Estimates for ideal, clean interfaces

formula & theory & remark & work of separation [J/m²] \\
\hline
V3Sb(111) (Pm-3n) with a W2C(101) (Pbcn) overlayer & ML-estimated r²SCAN+rVV10 & - & 5.36 \\
K2PdCl4(100) (P4/mmm) with a NiSb(0001) (P63/mmc) overlayer & ML-estimated r²SCAN+rVV10 & this method failed a lab check: work of separation & 1.11 \\
ZnS(110) (F-43m) with a ZrRh3(110) (Pm-3m) overlayer & ML-estimated r²SCAN+rVV10 & this method failed a lab check: work of separation & 2.4 \\
ZnS(111)A (F-43m) with a K(111) (Im-3m) overlayer & ML-estimated r²SCAN+rVV10 & this method failed a lab check: work of separation & 0.88 \\
Bi2Se3(0001) (R-3m) with a BiI3(0001) (R-3) overlayer & ML-estimated r²SCAN+rVV10 & - & 0.25 \\
Nb3Ge(100) (Pm-3n) with a Ti5Te4(110) (I4/m) overlayer & ML-estimated r²SCAN+rVV10 & - & 1.79 \\
TlInSe2(211) (I4/mcm) with a PtCoO2(01-12) (R-3m) overlayer & ML-estimated r²SCAN+rVV10 & this method failed a lab check: work of separation & 0.98 \\
W2C(101) (Pbcn) with a ZrSi2(010) (Cmcm) overlayer & ML-estimated r²SCAN+rVV10 & - & 4.68 \\
CaSnO3(10-14) (R-3) with a RhSi(110) (P213) overlayer & ML-estimated r²SCAN+rVV10 & this method failed a lab check: work of separation & 1.64 \\
CuScO2(10-10) (P63/mmc) with a Pt(110) (Fm-3m) overlayer & ML-estimated r²SCAN+rVV10 & this method failed a lab check: work of separation & 1.61 \\
LuRh2(111) (Fd-3m) with a Cu(111) (Fm-3m) overlayer & ML-estimated r²SCAN+rVV10 & - & 3.6 \\
F-43m AlAs(100) on I4/mmm Th2N2Te(102) & ML-estimated r²SCAN+rVV10 & - & 1.33 \\